Estimated by a model fitted to DFT

formula  symmetry  system  method  remark  donor level (+/0) above E_v [eV]
monoclinic HfO2  P21/c  Y on Hf's site next to interstitial N  ML-predicted HSE06  shallow levels aren't counted  2.21